Properties predicted by machine learning for possibly hypothetical materials.

Calculations on Sc4GeAs2O (P6/mmm, #191) with ML-r2SCAN yield a states at Fermi level of 0.195 per eV per atom.